Approximate values from a learned model for possibly hypothetical materials (not first-principles results).

When Mn9Co8Al18Sb (No. 12) is calculated with ML-r²SCAN, the B_0 is 119 GPa.
We ran ML-PBEsol on TbCoAu2 (No. 63) and found that its B_0 is 130 GPa.
When Sr2ZnAuAs2 (No. 187) is calculated with ML-r²SCAN, the B_0 is 57 GPa.
When Sr3Cu2In3 (No. 63) is calculated with ML-r²SCAN, the B_0 is 37.7 GPa.
When Zn5Mn (C2/m) is calculated with ML-r²SCAN, the B_0 is 85 GPa.
When Cr2MnRh6 (No. 12) is calculated with ML-r²SCAN, the B_0 is 203 GPa.
When La4Y2Sc4Al3AgN4 (C2/c) is calculated with ML-r²SCAN, the B_0 is 83 GPa.
We ran ML-r2SCAN+rVV10 on TlOF (No. 186) and found that its B_0 is 104 GPa.
We ran ML-r2SCAN+U+rVV10 on Mo6H13F2Fe2IO11 (Cc) and found that its B_0 is 49.9 GPa.
When Mg3NbAl15Si2C8 (No. 121) is calculated with ML-r²SCAN, the B_0 is 133 GPa.
When MgSc2S4 (No. 166) is calculated with ML-r2SCAN+rVV10, the B_0 is 49.7 GPa.
We ran ML-r²SCAN on Cs2Rh3PdTe4 (No. 21) and found that its B_0 is 40.3 GPa.
We ran ML-r²SCAN on Ti9Be8PbSi8Bi (No. 10) and found that its B_0 is 102 GPa.
We ran ML-r2SCAN+U on PbTiO3-type Bi2ZnVO6 and found that its B_0 is 82 GPa.
When Y4O4NF (No. 164) is calculated with ML-r²SCAN, the B_0 is 143 GPa.
When Pd8AuTa (No. 83) is calculated with ML-r²SCAN, the B_0 is 194 GPa.
We ran ML-r²SCAN on Sr3Al17Fe10Pt6 (No. 143) and found that its B_0 is 101 GPa.
When Ta2W2Re (No. 139) is calculated with ML-r²SCAN, the B_0 is 290 GPa.
We ran ML-r²SCAN on Ga3B8 (No. 164) and found that its B_0 is 137 GPa.
When FeZn4Au (No. 47) is calculated with ML-r²SCAN, the B_0 is 109 GPa.
We ran ML-r²SCAN on HfGaSi (No. 43) and found that its B_0 is 130 GPa.
When Ce4Ru3N7 (No. 71) is calculated with ML-r2SCAN+rVV10, the B_0 is 209 GPa.
When Zn2Ge3O8 (P63mc) is calculated with ML-r2SCAN+U, the B_0 is 178 GPa.
We ran ML-r²SCAN on HfZrCoRh (No. 10) and found that its B_0 is 159 GPa.
We ran ML-r²SCAN on ScTi3Ni12 (No. 187) and found that its B_0 is 200 GPa.
We ran ML-r²SCAN on Sr4TaZn2Sn8 (No. 25) and found that its B_0 is 45.4 GPa.
We ran ML-r²SCAN on La2IrPd (No. 11) and found that its B_0 is 80 GPa.
We ran ML-r2SCAN+rVV10 on CsGeBr3 (No. 160) and found that its B_0 is 15.9 GPa.
When La10O10TeSe4 (No. 164) is calculated with ML-r²SCAN, the B_0 is 89 GPa.
We ran ML-r2SCAN+rVV10 on BiMg2Se3F (No. 174) and found that its B_0 is 53 GPa.
We ran ML-r²SCAN on ordered TiIn0.2Al0.8 (No. 83) and found that its B_0 is 114 GPa.
We ran ML-r2SCAN+U on Tb14V15ClO50 (No. 227) and found that its B_0 is 199 GPa.